Within ML-HSE, Sr₃V₂CuNiO₁₀ [P1̄, no. 2] is found to have a predicted bandgap of 3.54 eV.
Within ML-r²SCAN+rVV10 with HSE06 band edges, Pm-3n Nb3Pt(111) on Pnna GeAsSe(001) (remark: this method failed a lab check) is found to have an electron barrier height of 1.39 eV.
Within ML-PBE0, nickel calcium oxide (Ni₄CaO₅) [I4/m, no. 87] is found to have an optical permittivity ε_opt of 4.69.
amorphous Si-Y-Al-O-N (cation ratio Si:Y:Al = 85:11:4, N/(N+O) = 0.19) was studied in ML-r²SCAN+rVV10 (remark: a learned potential made the glass), where its mass density (ρ) equals 2.80 g cm⁻³.
Within ML-r²SCAN with HSE06 band edges, Rh₂Ge deposited on SiGe(001) (remark: this method failed a lab check) is found to have an electron barrier height of 0.78 eV.
Within an ML model of a dielectric-dependent hybrid + spin-orbit coupling, SrSnO3/Y0.5Bi0.5ScO3 on BaZr0.75Sn0.25O3(001) (remark: this method failed a lab check) is found to have a valence band offset of the first layer with respect to the second layer of -1.21 eV.
Ru/Sn site exchange in tin ruthenium sulfide (Sn₃RuS₄) [P6₃mc, no. 186] (charge: 0) was studied in ML-r²SCAN, where its site-exchange energy for two neighboring atoms equals 3.14 eV.
the Hg₀.₅₆₂₅Zn₀.₄₃₇₅S₀.₃₁₂₅Te₀.₆₈₇₅–Cd₀.₃₁₂₅Mg₀.₆₈₇₅S₀.₆₂₅Se₀.₃₇₅ heterointerface (substrate: Zn₀.₄₃₇₅Cd₀.₅₆₂₅Se(001)) was studied in ML-HSE06 + spin-orbit coupling (remark: this method failed a lab check), where its valence band offset of the first layer with respect to the second layer equals 1.69 eV.
Within ML-r²SCAN+rVV10 with HSE06 band edges, I4̄3d Bi₄Ge₃O₁₂(100)/Fm3̄m SnTe(100), coincidence cell 3 is found to have a valence band offset of the film with respect to the substrate of -3.43 eV.
yttrium scandium nitride (YScN₂) [R3̄m, no. 166] was studied in ML-r²SCAN+rVV10, where its formation enthalpy equals -2.10 eV atom⁻¹.
Within ML-r²SCAN, actinium lanthanum scandium nitride (Ac₅La₅Sc₂N₁₂) [Cmc2₁, no. 36] (remark: without LO-TO splitting) is found to have a top zone-centre optical mode of 598 1/cm.
Within ML-r²SCAN, the interface between crystalline GaW and amorphous ZrO₂, with 2 interfacial O atoms per nm² (remark: a learned potential made the glass) is found to have an unrelaxed work of separation of 2.50 J/m2.
Within ML-r²SCAN, S in Rh at 700 K is found to have a ΔG_seg (bulk → GB) of -1.55 eV.
Within ML-r²SCAN+rVV10, CsKAgSeBr [Cmc2₁, no. 36] is found to have a formation enthalpy of -1.24 eV atom⁻¹.
intermetallic Ca₄AgIn₃ [P4/mmm, no. 123] was studied in ML-r²SCAN, where its predicted bandgap equals 0.00 eV.
A (111) slab of CrSO₄ [Pnma, no. 62] (from the bulk band edges) was studied in ML-HSE, where its ionization potential equals 6.88 eV.